Estimated by a model fitted to DFT

Cd(0001) in contact with Nb-terminated Nb2AlC(0001) by ML-predicted r2SCAN+rVV10 (remark: this method has passed no lab check, and failed one on pairs that react) => work of separation 3.3 J/m²